Machine-learning estimates for known or invented materials (not first-principles results):

[ML-r²SCAN+U] NaAlMo3O8 (R3), (01-15)-oriented surface: valence band maximum below the vacuum level = 5.20 eV
[ML-r²SCAN+rVV10] Sc2CCl2 (P-3m1), (0001)-oriented surface: valence band maximum below the vacuum level = 6.09 eV
[ML-r²SCAN] BeGaAsTe (Pmn2_1), (010)-oriented surface: valence band maximum below the vacuum level = 5.12 eV
[ML-r²SCAN+U+rVV10] Mg6ZnCr2O13 (Pmc2_1), (001)-oriented surface: valence band maximum below the vacuum level = 7.30 eV
[ML-r²SCAN+rVV10] hexagonal HoGaO3 (P6_3cm), (11-20)-oriented surface (remark: 4f levels left out): valence band maximum below the vacuum level = 6.24 eV
[ML-r²SCAN] K2SeS3 (P2_1/c), (011)-oriented surface: valence band maximum below the vacuum level = 4.95 eV
[ML-r²SCAN+rVV10] (CO)(AsF6) (P-1), (20-1) surface: valence band maximum below the vacuum level = 9.80 eV
[ML-r²SCAN+rVV10] K2Sn2O3 (R-3m), (0001)-oriented surface: valence band maximum below the vacuum level = 2.81 eV
[ML-r²SCAN] Rb2Mg2TeO6 (C2/m), (001)-oriented surface: valence band maximum below the vacuum level = 1.94 eV
[ML-r²SCAN+rVV10] H31C34S2N7 (C2), (20-1)-oriented surface: valence band maximum below the vacuum level = 4.82 eV
[ML-r²SCAN+rVV10] AgInSnTe4 (I-4), (121) surface: valence band maximum below the vacuum level = 5.28 eV
[ML-r²SCAN+rVV10] CsInO2 (Pbcm), (100)-oriented surface: valence band maximum below the vacuum level = 4.02 eV